README: all listed values are machine-learned estimates of what the stated method would give and should not be cited as calculations or measurements. Some random noise has been added.

For reference, the ML-predicted r²SCAN+rVV10 relaxed work of separation (cost per unit area of detaching the film, with the impurity on the more favourable face) for the La (111)/B-terminated ZrB2 (0001) (aluminium diboride structure) interface with 5.1e14 F atoms per square centimetre (remark: this method has passed no lab check, and failed one on pairs that react) is 4.4 J m⁻².
Checked the ML-predicted r²SCAN+rVV10 relaxed interfacial work of separation for Sb (0001) on LaGaO3 (120) (orthorhombic perovskite structure) with 0.80 ML of F trapped beneath the film (remark: this method failed a lab check: a work of adhesion's change between two substrates) and got about 0.9 J m⁻².
If ML-predicted r²SCAN+rVV10 is used for an interface holding B at an areal density of 8.9 nm^-2 between Pd (001) and VB (101) (CrB structure) (remark: this method has passed no lab check, and failed one on pairs that react), the resulting relaxed separation energy per unit area is 3.7 J m⁻².
We consider an interstitial Mn atom at the boundary between Si (001) and a film of a-Hf0.6Mg0.4O1.6 (remark: an idealized interface; a learned potential made the glass), for which the ML-predicted DFT (r2SCAN) minimum segregation energy (interface minus semiconductor interior, at the most favourable site) is -0.06 eV.
The pairing energy for neutral defects (positive if bound) obtained with ML-predicted hybrid DFT (HSE06) for a defect pair of Cu at a substitutional site and a Ni interstitial defect in diamond cubic silicon (No. 227) is about 1.55 eV.
For the 1NN complex of substitutional Cr on the W site with one vanadium atom adsorbed on the sheet in single-layer WSe2, the pair stabilization energy (energy saved by combining two neutral defects into a neutral complex) expected from ML-predicted hybrid DFT (HSE06) is 2.1 eV.
For an interface between Ga (α-gallium) and Si (111) containing the Ti interstitial (remark: an idealized interface), the ML-predicted DFT (r2SCAN) segregation energy (dopant energy at the best interface site minus that inside the semiconductor) is -2.55 eV.
Turning to a substitutional Sn atom at the interface of Si (001) with an overlayer of ZrMo2 (remark: an idealized interface), the ML-predicted DFT (r2SCAN) segregation energy (best interface site versus semiconductor bulk, negative values favour pile-up) amounts to -1.0 eV.
Within the ML-predicted hybrid DFT (HSE06) approximation, the binding energy of the complex (energy cost of separating the pair) for neutral defects for Fe on Ge's site next to interstitial C in zinc-blende SiGe (F-43m, an ordered alloy) takes the value about 1.87 eV.
What does ML-predicted DFT (r2SCAN) give for the relaxed interfacial work of separation of a film of In (101) on VC (001) (rock salt structure) with Mg impurities at 7.0e14 cm⁻² at the interface (remark: not checked against measurements)? 1.0 J m⁻².
